A fitted model's guesses for materials that may not exist (not first-principles results).

Q: What does ML-DFT-HSE06 give for Cl1 Fe3 O8 Te4 in P4/mmm?
A: The predicted band gap is 0.93 eV.

Task: estimate the ML-r2SCAN+rVV10 result for potassium oxide (K2O5) in C2/m.
Answer: modulus of rigidity (G) 10.6 GPa

Q: What does ML-r2SCAN+rVV10 with HSE06 band edges give for substitutional fluorine on the tellurium site (FTe) in indium(II) telluride (InTe) in R-3m (remark: further charges may be stable)?
A: The E(0/-) - E_VBM is 0.29 eV.

Task: estimate the ML-DFT-r2SCAN result for Au4Zn3Ge in Im-3m.
Answer: K0 119 GPa

Task: estimate the ML-DFT-HSE06 result for Li4 Se8 Si1 Sn1 Sr2 in I-4m2.
Answer: predicted band gap 2.45 eV

Q: What does ML-r2SCAN+rVV10 with HSE06 band edges give for a cubic Ca(100) contact to tetragonal Ba2CaWO6(110) (remark: this method failed a lab check)?
A: The φBn is 0.10 eV.

Q: What does ML-DFT-PBEsol give for C12 Mo1 N3 Ti12 W2 in P63/mmc?
A: The ΔHf is -1.02 eV atom⁻¹.

Task: estimate the ML-r2SCAN+rVV10 result for bilayer CuC3AsH4I (remark: this method failed a lab check).
Answer: energy per unit area required to separate the layers 0.220 J/m²

Task: estimate the ML-r2SCAN+U result for rubidium scandium molybdenum oxide (Rb4Sc3MoO8) in R-3m.
Answer: ΔHf -2.72 eV atom⁻¹

Task: estimate the ML-DFT-r2SCAN result for the interface between Gd3Si5 and AlGaN2(000-1).
Answer: specific interfacial energy 0.43 J/m²

Task: estimate the ML-DFT-r2SCAN result for non-crystalline Si0.54Al0.46O0.885N0.59 (remark: a learned potential made the glass).
Answer: predicted band gap including tail states 3.45 eV

Q: What does an ML model of a learned potential give for non-crystalline Ge21Si32S47?
A: The ρ is 2.36 g/cc.